# Surrogate-model predictions (not simulated directly)

Crystal, Symmetry, Theory, Electron mass (in the ab plane) [m_e]
AgPCdSiSe4, I-4, ML-r2SCAN meta-GGA, 0.27
tetragonal AgMg2GaSe4, "I-42m, No. 121", ML-r2SCAN meta-GGA, 0.19
hexagonal SrB2O6, "P6_3/mcm, No. 193", ML-r2SCAN meta-GGA, 3
tetragonal RbCd2Cl5, "I4/mcm, No. 140", ML-r²SCAN+rVV10, 0.4
Y3Nb2O2N5, I4/mmm, ML-r2SCAN meta-GGA, 0.19
tetragonal Na6MoN4, "P4_2/nmc, No. 137", ML-r2SCAN meta-GGA, 0.8
tetragonal Cs2CaMgSb2, "P-4m2, No. 115", ML-r²SCAN+rVV10, 0.28
tetragonal Ca3Ac2Mg2PtO9, "P4/mbm, No. 127", ML-r2SCAN meta-GGA, 1.2